We used a machine-learned model to estimate what the named method would give for every value below; these are not calculations or measurements. Some random noise has been added.

With ML-r²SCAN+rVV10, the work of separation (relaxed separated slabs minus the joined interface, per unit area, with the impurity on its preferred side) for the Pb(001)/LiNbO$_3$(11$\bar{2}$0) interface with an amount of chlorine equivalent to 0.86 ML (remark: this method failed a lab check: a work of adhesion's change between two substrates) is 0.6 J/m^2.
In this work, the relaxed work of separation (impurity left on the energetically preferred surface) for an overlayer of NiAl(110) on B-terminated YB$_2$(0001) with 4.3 atoms/nm² of carbon at the buried interface (remark: not checked against measurements) at the ML-r2SCAN meta-GGA level is 2.5 J/m^2.
The value we adopt for the ML-r2SCAN meta-GGA work of separation of a layer of La(111) on a substrate of VB(101) with 1/2 ML of chlorine sandwiched between them (remark: not checked against measurements) is about 2.02 J/m^2.
For MoO$_2$(010) covered first with 1.2e15 chlorine atoms per square centimetre and then with Sb(0001) (remark: this method has passed no lab check, and failed one on pairs that react), the relaxed film-substrate work of separation expected from ML-r²SCAN+rVV10 is about 0.86 J/m^2.
With exchange and correlation described by ML-r2SCAN meta-GGA, the work of separation after relaxation for the CuPd(110)/WO$_2$(100) junction incorporating 0.28 ML of carbon (remark: not checked against measurements) is 1.4 J/m^2.
We consider W$_2$C(111) coated with Sb(0001), with 1.0e15 boron atoms per square centimetre at the boundary (remark: not checked against measurements), for which the ML-r2SCAN meta-GGA relaxed work of adhesion is 1.0 J/m^2.
Going by ML-r²SCAN+rVV10, the relaxed film-substrate work of separation for SrF$_2$(111) covered first with an amount of phosphorus equivalent to 1.17 ML and then with Na(110) (remark: this method failed a lab check: a work of adhesion's change between two substrates) should be 0.3 J/m^2.
According to ML-r2SCAN meta-GGA, the film-substrate work of separation (including relaxation, with the impurity remaining on the surface where it is more stable) for an interface holding 0.50 ML of oxygen between Ag(111) and baddeleyite-type HfO$_2$(001) (remark: not checked against measurements) equals 1.13 J/m^2.
If ML-r²SCAN+rVV10 is used for Al-terminated LiAlO$_2$(101) coated with In(101), with 9.6e14 atoms/cm² of oxygen at the boundary (remark: this method failed a lab check: a work of adhesion's change between two substrates), the resulting impurity-modified work of separation is 2.3 J/m^2.
Using ML-r²SCAN+rVV10, we find that the interfacial work of separation (both surfaces relaxed, impurity retained by the one that binds it more strongly) for the CuPd(110)/α-cristobalite-type SiO$_2$(111) junction incorporating nitrogen at 1.9 atoms per nm² (remark: this method failed a lab check: a work of adhesion's change between two substrates) is 0.7 J/m^2.
Using ML-r²SCAN+rVV10, we find that the interfacial work of separation (both surfaces relaxed, impurity retained by the one that binds it more strongly) for an interface holding carbon at an areal density of 7.7 nm^-2 between Ru(0001) and B-terminated ZrB$_2$(0001) (remark: this method has passed no lab check, and failed one on pairs that react) is 4.4 J/m^2.
The predicted relaxed separation work (lower of the values for leaving the impurity on the film or on the substrate) for In(101) on CeO$_2$(111) with 1.11 ML of hydrogen trapped beneath the film (remark: this method failed a lab check: a work of adhesion's change between two substrates), using ML-r²SCAN+rVV10, is 0.5 J/m^2.
If you need the impurity-modified work of separation for the Cu(111)-on-CaO(001) interface carrying 11.3 atoms of hydrogen per square nanometre (remark: not checked against measurements), ML-r2SCAN meta-GGA gives 0.6 J/m^2.
The predicted work of separation (relaxed separated slabs minus the joined interface, per unit area, with the impurity on its preferred side) for the Sn(100)/LiTaO$_3$(10$\bar{1}$0) stack with boron at 3/4 monolayer coverage between the layers (remark: this method failed a lab check: a work of adhesion's change between two substrates), using ML-r²SCAN+rVV10, is 0.46 J/m^2.
